Predictions of a model fitted to DFT for real and hypothetical materials.

When the interface between OsB$_2$ and InAs(001) is calculated with ML-r²SCAN, the interface energy is 1.70 J m-2.